1. C8H10CdK2N2 [C2/c]: ML-hybrid DFT (HSE06) estimated band gap 5.54 eV